Surrogate-model predictions

Q: What does ML-predicted r2SCAN+rVV10 give for a WC(10-10)/La2Si2O7(100) stack (remark: this method failed a lab check: work of separation)?
A: The separation work is 0.66 J/m².

Q: What does ML-predicted r2SCAN+rVV10 give for a RuO2(101)/PdHg(110) stack?
A: The separation work is 1.21 J/m².